Machine-learning estimates, not calculations

Compound & Functional & Remark & Result \\
\hline
cubic La(100)/YPt$_3$(100) & surrogate r2SCAN+rVV10 & - & work of interfacial separation 4.3 J m⁻² \\
V$_3$S(110)/Ti$_3$AlN(100) & surrogate r2SCAN+rVV10 & - & work of interfacial separation 3 J m⁻² \\
RuO$_2$(110)/LiH(100) & surrogate r2SCAN+rVV10 & this method failed a lab check: work of separation & work of interfacial separation 1.9 J m⁻² \\
Rh(001)/N-terminated Ta$_2$N(0001) interface & surrogate r2SCAN+rVV10 & this method has passed no lab check, and failed one on pairs that react & work of separation (WoS) 3.4 J m⁻² \\
Te$_2$SO$_7$(010)/SiC(110) [F$\bar{4}$3m] & surrogate r2SCAN+rVV10 & - & work of interfacial separation 1.1 J m⁻² \\
HfH$_2$(101)/V$_6$C$_5$(0001) & surrogate r2SCAN+rVV10 & - & work of interfacial separation 4.3 J m⁻² \\
Fm-3m Li3Sb(100) on Fm-3m LiF(100) & surrogate r2SCAN+rVV10 & - & work of interfacial separation 0.5 J m⁻² \\
YAg(110)/In(110) & surrogate r2SCAN+rVV10 & - & work of interfacial separation 1.9 J m⁻² \\